Output of a DFT surrogate for possibly hypothetical materials

ML-DFT (r2SCAN) run on Po2Rb3S2Ta (Fmm2) finished: mean κ_lat at 300 K with no phonon–isotope scattering (r2SCAN phonon BTE) = 0.36 W/(m K)
ML-DFT (r2SCAN) run on Ca2MoO7S (Cmc2_1), at 300 K finished: lattice thermal conductivity without isotope scattering = 1.60 W/(m K)
ML-DFT (r2SCAN) run on BiS5Sb2 (C2) finished: mean κ_lat at 300 K with no phonon–isotope scattering (r2SCAN phonon BTE) = 0.73 W/(m K)
ML-r²SCAN+rVV10 run on Ba2Ca2OSb2 (P6_3/mmc), at 300 K finished: lattice thermal conductivity without isotope scattering = 2.98 W/(m K)
ML-r²SCAN+U run on Y2NiTiO6 (R3), at 300 K finished: lattice thermal conductivity without isotope scattering = 5.7 W/(m K)
ML-r²SCAN+rVV10 run on ordered Cs2Mg0.875Cd0.125SnTe4 (Fddd), temperature: 300 finished: mean κ_lat at 300 K with no phonon–isotope scattering (r2SCAN phonon BTE) = 0.240 W/(m K)
ML-DFT (r2SCAN) run on Hf2O21P6Zr (Cc), at 300 K finished: lattice thermal conductivity without isotope scattering = 0.94 W/(m K)
ML-r²SCAN+rVV10 run on Li3Se2TbTe4Y2 (P2) finished: mean κ_lat at 300 K with no phonon–isotope scattering (r2SCAN phonon BTE) = 2.31 W/(m K)
ML-DFT (r2SCAN) run on Sr2Bi2O7 (Imma), at 300 K finished: lattice thermal conductivity without isotope scattering = 2.35 W/(m K)
ML-r²SCAN+U run on Ge2Mo6O18Sn (Imm2), at 300 K finished: lattice thermal conductivity without isotope scattering = 7.3 W/(m K)
ML-DFT (r2SCAN) run on Bi6Ca6O17Sr2 (I4_1/a), at 300 K finished: lattice thermal conductivity without isotope scattering = 1.67 W/(m K)
ML-DFT (r2SCAN) run on NaSr22Ga7P22 (Cmce) finished: mean κ_lat at 300 K with no phonon–isotope scattering (r2SCAN phonon BTE) = 1.67 W/(m K)